| compound | space group | functional | result |
|---|---|---|---|
| triclinic N2 O7 W1 | P-1, no. 2 | ML-PBE0 | high-frequency dielectric constant 2.79 |
| monoclinic Ag1 In1 Te4 Zr1 | Pm, no. 6 | ML-r²SCAN | high-frequency dielectric constant ε∞ (r2SCAN) 12.5 |
| Ca2LiCuF8 | P-1 | ML-HSE | high-frequency dielectric constant 2.34 |
| Mg2SiO4 | I-42d | ML-r²SCAN | high-frequency dielectric constant ε∞ (r2SCAN) 2.54 |
| cubic Al1 F6 Li3 | Pm-3n, no. 223 | ML-r²SCAN | high-frequency dielectric constant ε∞ (r2SCAN) 1.96 |
| monoclinic Bi2 Ce2 O5 Te2 | P2/c, no. 13 | ML-HSE | high-frequency dielectric constant 12.3 |
| Sm3ScO6 | R-3 | ML-r²SCAN | high-frequency dielectric constant 3.94 |
| orthorhombic Ac1 Li2 N4 Re1 | Pmn21, no. 31 | ML-r²SCAN | high-frequency dielectric constant ε∞ (r2SCAN) 5.38 |
| monoclinic Ba2 Co1 O6 W1 | C2/m, no. 12 | ML-HSE06, on the structure from r²SCAN+U | high-frequency dielectric constant 4.49 |
| MgHg2ZnTe4 | I-4 | ML-r²SCAN | high-frequency dielectric constant ε∞ (r2SCAN) 8.9 |
| CrPO4·H2O | C2/c | ML-r²SCAN+U and HSE06 | high-frequency dielectric constant 3.11 |
| Mg3CoS4 | P-43m | ML-r²SCAN | high-frequency dielectric constant ε∞ (r2SCAN) 4.36 |